amorphous Ge23Sb34S43
functional: an ML model of a learned potential
ρ<sub>mass</sub>: 4.3 g/cm^3